Values estimated by a neural network for real and hypothetical materials

Crystal; Space group; System; Functional; Remark; Result
Al0.25Ga0.75As0.8125P0.1875/In0.3125Ga0.6875P on Ge(110); -; -; ML-HSE06+SOC; this method failed a lab check; VBO (Al0.25Ga0.75As0.8125P0.1875 − In0.3125Ga0.6875P) 0.22 eV
MnO (manganese(II) oxide); P6_3mc; O_i center, optimal growth conditions for forming the defect; ML-r²SCAN with HSE06 band edges; further charges may be stable; ΔH_f (E_F = E_VBM + E_g/2) 1.82 eV
Na8AuBr3O4; I-4c2; -; ML-r2SCAN; -; r2SCAN-calculated ε_inf 3.06
merwinite (tricalcium magnesium disilicate); -; (100)-oriented surface; ML-r2SCAN; -; VBM depth below vacuum 6.43 eV
Rb3AmNbVO8; P-3m1; -; ML-r2SCAN; -; effective mass (holes) 12.6 mₑ
single-layer GaS supported on HfN(100); -; -; ML-r²SCAN+rVV10; -; work of separation without relaxation 1.91 J m⁻²
AuNb2S6; C2/m; -; ML-r²SCAN+rVV10; -; predicted energy band gap 0.00 eV
Na3Nb2Se4; R-3m; -; ML-r²SCAN+rVV10; -; predicted energy band gap 0.00 eV
Ag2SSnTe2; Imm2; -; ML-r²SCAN+rVV10; -; bulk modulus B 46.4 GPa
Hf2N2S; P6_3/mmc; -; ML-r2SCAN; -; optical dielectric constant 7.91
K3O31Ta11Zr; Cmcm; for T = 300 K; ML-r2SCAN; -; κ_L (isotopically pure) 2.05 W/m-K
NbPtSi/InAs(001) Schottky contact; -; -; ML-r²SCAN with HSE06 band edges; this method failed a lab check; φ_Bn -0.32 eV
Cr3GaMn2S8; R-3m; -; ML-r2SCAN; without LO-TO splitting; highest optical phonon frequency at Γ 369 cm-1
Sr on diamond(001); -; -; ML-r²SCAN with HSE06 band edges; this method failed a lab check; φ_Bn 4.24 eV
Ir2Mn5W8(110) slab; P4_2/mnm; -; ML-r2SCAN; -; surface energy per unit area 2.87 J m⁻²
FIrO47Si23; Amm2; -; ML-r2SCAN; -; bulk modulus B 43.9 GPa
Si3Y2Zn5; Amm2; -; ML-r2SCAN; -; G 53 GPa
PbPt on a-ZrO2; -; -; ML-r2SCAN; "a learned potential made the glass; this method failed a lab check"; EWF 4.25 eV
Cu5LaMg7; Imm2; neutral V_Cu center, Cu-rich; ML-r2SCAN; -; defect formation enthalpy ΔH_f 0.80 eV
Nb solute in Al at 700 K; -; -; ML-r2SCAN; -; segregation free energy at grain boundaries (ΔF_seg) -0.37 eV
LiSbTeV(0001) slab; R3m; -; ML-r²SCAN+rVV10; -; surface energy per unit area 0.48 J m⁻²
Cd4Mg13Pb12(310) slab; I-43m; -; ML-r2SCAN; -; surface energy per unit area 0.45 J m⁻²
junction between Cd0.0625Zn0.9375Te and In0.9375Ga0.0625As0.8125Sb0.1875 on a (001) GaSb substrate; -; -; ML-HSE06+SOC; this method failed a lab check; CBO (In0.9375Ga0.0625As0.8125Sb0.1875 − Zn0.9375Cd0.0625Te) -1.47 eV
Li6MoN6W2; P6_3/mmc; temperature: 300; ML-r2SCAN; -; mean κ_lat at 300 K with no phonon–isotope scattering (r2SCAN phonon BTE) 32.3 W/m-K